Within ML-PBEsol, RbLaOs4Si4 (P4/mmm) is found to have a compression modulus of 68 GPa.